All values below are estimates from a machine-learned model of what the named method would give, not calculations or measurements. Some random noise has been added.

The surrogate DFT-HSE06 data give the binding energy (positive if they attract) (between neutral defects) for interstitial Au next to interstitial Na in zinc-blende SiGe (F-43m, an ordered alloy) as about 1.5 eV.
In the case of an Al–Co defect pair (Alᵢ–Co_Ge) in α-Ge, the Eb (neutral pair from neutral constituents, isolated defects minus complex) from surrogate DFT-HSE06 is 2.54 eV.
Note on a nearest-neighbor C_Si–Sb_Si pair in diamond cubic Si (Fd-3m): association energy for neutral defects (positive = bound) with surrogate DFT-HSE06 is 0.4 eV.
Method: surrogate DFT-HSE06; property: binding energy (neutral defects, positive = bound); structure: vanadium on Si's site next to interstitial Cu in zinc-blende SiGe (F-43m, an ordered alloy); value: about 0.8 eV.
Surrogate DFT-HSE06 puts the association energy (energy cost of separating the pair) for neutral pair from neutral constituents for a pair made of B at an interstitial site and a substitutional Ag impurity at the Ge site (B_i–Ag_Ge) in zinc-blende SiGe (No. 216, compositionally ordered alloy) at 3.1 eV.
The table lists the surrogate DFT-HSE06 pairing energy (neutral pair from neutral constituents, isolated defects minus complex) for a complex of Zr at an interstitial site and substitutional Cu in Ge as about 2.1 eV.
Density functional theory with surrogate DFT-HSE06 puts the binding energy of the added interstitial for a vacancy with two Te on neighbouring lattice sites in diamond cubic Si (Fd-3m) after capturing the scandium interstitial (remark: all defects neutral) at 2.0 eV.
The entry for an aluminum-on-germanium substitution next to an interstitial iron atom in zinc-blende SiGe (F-43m, cubic, an ordered alloy) records the surrogate DFT-HSE06 binding energy (positive if they attract) (between neutral defects) as about 1.13 eV.
At the surrogate DFT-HSE06 level, the pair binding energy for neutral pair from neutral constituents (> 0 is attractive) for oxygen on a lattice site next to tantalum at an interstitial site in diamond cubic Si (Fd-3m) is 2.4 eV.
The surrogate DFT-HSE06 data give the incremental binding energy (separate cluster and interstitial minus the combined complex, all neutral) for the complex formed when one carbon atom in an interstitial position joins a vacancy decorated with four As on adjacent substitutional sites in diamond cubic Si (Fd-3m) as -0.09 eV.
For reference, the surrogate DFT-HSE06 interstitial binding energy (relative to the existing neutral cluster and a distant neutral interstitial, positive if bound) for an extra hafnium atom between lattice sites trapped by a vacancy decorated with two Bi on adjacent substitutional sites in diamond-cubic Ge is about 2.1 eV.
We consider substitutional O paired with interstitial Nb in Ge, for which the surrogate DFT-HSE06 binding energy (positive if they attract) (between neutral defects) is about 2.84 eV.
The value we adopt for the surrogate DFT-HSE06 binding energy (neutral defects, energy cost of separating the pair) of the phosphorus-titanium pair (P_Ge–Ti_Ge) in diamond-cubic germanium is 1.3 eV.
If you need the complex binding energy (positive if bound) for neutral pair from neutral constituents for the Zn–Ru complex (Zn(Ge)–Ru(i)) in zinc blende Si0.5Ge0.5 (an ordered alloy), surrogate DFT-HSE06 gives 2.0 eV.
System: a Pt–Cl defect pair (Ptᵢ–Clᵢ) in Si (elemental silicon); functional: surrogate DFT-HSE06; pairing energy (energy cost of separating the pair) for neutral pair from neutral constituents: about 1.07 eV.
